Values estimated by a neural network

Within ML-r2SCAN, ThB2C in R-3m is found to have a Drude plasma frequency of 3.88 eV.

Within ML-r2SCAN, Sc₃In₄Ag₄SnPd₂ in P-62m, no. 189 is found to have a Drude plasma frequency of 3.27 eV.

Within ML-r2SCAN, Nb6IrSb in Pm-3 is found to have a Drude plasma frequency of 2.90 eV.

Within ML-r2SCAN, Ti₃B₂Rh in Imma, no. 74 is found to have a Drude plasma frequency of 3.18 eV.